Machine-learning estimates, not calculations

ML-predicted r2SCAN+rVV10 run on orthorhombic SnS(100)/β-TeO3(01-12) junction finished: work of separation W_sep = 1.72 J m⁻²
ML-predicted r2SCAN+rVV10 run on Pm-3m LaPb3(100) on I4/mmm Na2HgO2(001) (remark: this method failed a lab check: work of separation) finished: work of separation W_sep = 1.25 J m⁻²
ML-predicted r2SCAN+rVV10 run on orthorhombic Sr3As4(110)/cubic ZnS(100) junction finished: work of separation W_sep = 0.76 J m⁻²
ML-predicted r2SCAN+rVV10 run on cubic ScS(100)/anti-ThCr2Si2-type Gd2BiO2(101) junction finished: work of separation W_sep = 1.11 J m⁻²
ML-predicted r2SCAN+rVV10 run on P6/mmm NbAu2(10-10) on I41/amd TiO2(101) (remark: this method failed a lab check: work of separation) finished: work of separation W_sep = 2.33 J m⁻²
ML-predicted r2SCAN+rVV10 run on Pbam Ru5Si3(100) on Im-3m Mo(110) finished: work of separation W_sep = 5.3 J m⁻²
ML-predicted r2SCAN+rVV10 run on rutile RuO2(100)/trirutile MgSb2O6(100) junction (remark: this method failed a lab check: work of separation) finished: work of separation W_sep = 3.26 J m⁻²
ML-predicted r2SCAN+rVV10 run on cubic Ca(100)/L12 ThRh3(110) junction finished: work of separation W_sep = 3.09 J m⁻²
ML-predicted r2SCAN+rVV10 run on I4/mcm Ta5Si3(211) on Pm-3n V3Sb(100) finished: work of separation W_sep = 4.04 J m⁻²
ML-predicted r2SCAN+rVV10 run on tetragonal SrGa4(101)/hexagonal La(0001) junction finished: work of separation W_sep = 2.87 J m⁻²
ML-predicted r2SCAN+rVV10 run on Pm-3m BaNbO3(111) on P-62m Pd2Si(11-21) finished: work of separation W_sep = 3.06 J m⁻²
ML-predicted r2SCAN+rVV10 run on R-3c Ni3C(11-23) on P63/m Nb3Te4(10-10) finished: work of separation W_sep = 1.95 J m⁻²
ML-predicted r2SCAN+rVV10 run on tetragonal TiAl(110)/tetragonal Nb3B2(100) junction finished: work of separation W_sep = 3.81 J m⁻²
ML-predicted r2SCAN+rVV10 run on orthorhombic ZrPtGe(001)/tetragonal SmSF(001) junction (remark: this method failed a lab check: work of separation) finished: work of separation W_sep = 1.41 J m⁻²
ML-predicted r2SCAN+rVV10 run on cubic MnS(100)/orthorhombic CaSO4(010) junction finished: work of separation W_sep = 0.5 J m⁻²
ML-predicted r2SCAN+rVV10 run on rock-salt LaBi(100)/cubic CdTe(110) junction (remark: this method failed a lab check: work of separation) finished: work of separation W_sep = 0.51 J m⁻²